Mo (molybdenum) in Pm-3n, no. 223, dilute Ag impurity / ML-DFT (r2SCAN) / impurity solution energy relative to its pure element: 1.60 eV
CaZn2P2 in I4/mmm / ML-DFT (r2SCAN) / εs: 26.9
La3TaO7 (001) [Cmcm]/Rb2CaH4 (001) [I4/mmm] interface / ML-r2SCAN+rVV10 with HSE06 band edges / VBO (film − the substrate): -0.50 eV
LaSc0.5In0.5O3/YSc0.5In0.5O3 on Ba0.5Sr0.5TiO3(001) / an ML model of a dielectric-dependent hybrid with spin–orbit coupling (remark: this method failed a lab check) / VBO (first layer − the second layer): 0.09 eV
interface of AlGaSb (Al fraction 0.0625) with InAs0.125P0.5625Sb0.3125, strained to GaSb (001) / ML-HSE06 with spin–orbit coupling (remark: this method failed a lab check) / CBO (second layer − the first layer): -0.56 eV
MnGa3O6 in C2/c, no. 15 / ML-PBEsol+U, on the structure from r2SCAN+U / ε_inf: 4.82
BaAl2Ge2O8 in C2/c, no. 15, Ga(Ge) defect / ML-hybrid DFT (HSE06) (remark: further charges may be stable) / (+/0) thermodynamic transition level above the valence band edge: 0.85 eV
monolayer PtS2 on HfTe2 / ML-r2SCAN+rVV10 / unrelaxed work of separation W_sep: 0.24 J/m^2
Ca3Tl2Ga4Rh3O16 in P4/nmm, no. 129 / ML-hybrid DFT (HSE06) / estimated Eg: 0.00 eV
CaTiN2 in R-3m, no. 166, at 300 K / ML-DFT (r2SCAN) / lattice contribution to thermal conductivity in the isotopically pure limit: 5.8 W m⁻¹ K⁻¹
interface of CdMgS (Cd fraction 0.3125) with Ge0.96875C0.03125, strained to GaP (001) / ML-HSE06 with spin–orbit coupling (remark: this method failed a lab check) / CBO (second layer − the first layer): -0.08 eV
a-As32Ge24S23Si21 / ML-r2SCAN with HSE06's shift (remark: a learned potential made the glass; this method failed a lab check) / estimated E_Tauc: 1.01 eV
a-SiO2/a-HfO2 (oxide layer: 75% Ce + 25% Pm) / ML-DFT (r2SCAN) (remark: a learned potential made the glass; this method failed a lab check; the HfO2 is largely crystalline) / ΔVT: -0.488 V
MoP on 6H-SiC(0001) / ML-r2SCAN with HSE06 band edges (remark: this method failed a lab check) / n-SBH: 0.63 eV
KNaMnSi4O10 in P-1, no. 2 / ML-r2SCAN+U / shear modulus: 31.5 GPa
Ti (titanium) in P63/mmc, no. 194, dilute Co impurity / ML-DFT (r2SCAN) / impurity solution energy relative to its pure element: 0.61 eV
LaGaTl in P-62m / ML-PBEsol with spin–orbit coupling / resistivity ρ at 300 K: 78 μΩ-cm
Ga2SiSe in I-42d, no. 122 / ML-DFT (r2SCAN) / bulk elastic modulus: 64 GPa
CuAsSe (100) surface in Pbcn, no. 60 / an ML model of the study of adsorption in HSE06+D4 (starting from r2SCAN's structures) / energy change on sulfur adsorption using the HSE06 hybrid functional with Grimme's D4 dispersion: 0.65 eV
amorphous 72.1ZrO2–26.4CaO–1.5Al2O3 (mol%) / ML-DFT (r2SCAN) (remark: a learned potential made the glass) / εs: 20.3
Ni4Si3P in P-1, no. 2 / ML-DFT (r2SCAN) / estimated Eg: 0.00 eV
Mn2BeTe3 in Cc, no. 9 / ML-HSE06 with spin-orbit coupling where it matters, averaged at 300 K, over all directions / average hole effective mass (HSE06): 0.76 mₑ
HfNi2Si2–Si (111) interface, with interfacial Sn / ML-r2SCAN with HSE06 band edges (remark: this method failed a lab check) / n-SBH: 0.47 eV
AlMgZn3O8 in R-3m, no. 166 / ML-hybrid DFT (HSE06) / estimated Eg: 0.00 eV
Ta4N5 (100) [I4/m] grown on Rb (110) [Im-3m] / ML-r2SCAN+rVV10 (remark: this method failed a lab check) / ideal work of separation (W_sep): 0.95 J/m^2
Cs2SrZn2H8 in R-3m, no. 166 / ML-hybrid DFT (HSE06) / estimated Eg: 4.75 eV
Mo2C (101)/Ir (001) interface / ML-r2SCAN+rVV10 (remark: this method failed a lab check) / separation work: 5.03 J/m^2
LaZn2NbN4 in P1 / ML-DFT (r2SCAN) / isotropic average of the lattice thermal conductivity tensor at room temperature without isotopic disorder (phonon Boltzmann equation, r2SCAN meta-GGA): 3.8 W m⁻¹ K⁻¹
ErBi on BP(001) / ML-DFT (r2SCAN) / interfacial energy γ: 0.87 J/m^2
KSr2CaPSe6 in P-1, no. 2 / ML-r2SCAN+rVV10 / bulk elastic modulus: 28.5 GPa
AcCl3 in P63/m / ML-rev-vdW-DF2 / enthalpy of formation: -2.66 eV atom⁻¹
SrSi6N8 in Imm2, O on N's site, in the growth that favours it most / ML-r2SCAN with HSE06 band edges (remark: further charges may be stable) / formation energy for EF in the middle of the band gap: 0.05 eV